Estimated by a model fitted to DFT

Cmcm ScGe(111)/Fm-3m HoTe(100)
functional: ML-predicted r2SCAN+rVV10
W_sep: 1.28 J m⁻²